Estimates, from a fitted model

For each compound: ML-estimated thermal conductivity λ [W/(m K)]; ML-estimated enthalpy of formation [eV atom⁻¹]; ML-estimated bulk modulus [GPa]
Bi2 Cl3 I6 Rb3, 0.236 -1.1 13.6
Cl1 Hf3 S4, 6.4 -1.8 73
Ag2 Ba1 Se4 Si1, 0.469 -0.9 42.3
hexagonal Al0.9Ga0.1N (P63mc), 28.8 -1.6 205
Ir2 Se7 Y2, 2.72 -1.1 84
Ba2Sr7Co4TeO18, 1.62 -2.4 95
Al2 Cr3 Hg1 Nd3 Te13, 0.65 -0.8 41.9
BaNa2SnO4, 2.43 -2.2 67
CuCr0.87Sn1.13S4, 1.26 -0.64 76
Cs1 S2 Y1, 2.26 -2.2 46.1
Ba1 Na2 Nb2 O7, 1.71 -2.9 98
Ba1 Ge1 S2 Se1, 0.94 -1.3 29.2
Na3 O8 Ti1 Yb3, 2.79 -3.1 107
cubic Ba0.8Sr0.2F2 (Fm-3m), 3.22 -4.2 60
Ge0.91Se0.09, 11.5 -0.04 59
Li5 Re1 S6, 1.88 -1.0 34.4
Cs2Cd1.12Hg4.88S7, 0.450 -0.60 36.0
BaTiGa2Se6, 0.59 -1.2 35.6
Ba0.2Sr0.8F2, 3.55 -4.2 66
Ta5GaSb2, 9.1 -0.30 181
hexagonal S1 Sn3 V5 (P63/mcm), 2.96 -0.39 118
O6 Pd1 S2, 5.1 -1.2 18.2
ScAgS2, 1.37 -1.4 69
Br3 I6 K3 Tm2, 0.54 -1.8 13.6
La1 O6 Sr2 Ta1, 1.85 -3.4 130
S7 Sm2 Zr2, 1.06 -2.1 83
Ag1 O2 Sb1, 1.34 -1.0 41.8
Li5 Rb1 Te3, 1.99 -1.2 22.0
Cu3NbS3.62Se0.38, 3.00 -0.70 44.5
monoclinic Er1 La3 O10 Sr4 (Cm), 1.12 -3.5 101
Li2SiSe3, 2.29 -1.0 33.3
Br5 K2 Nd1, 0.57 -2.2 17.0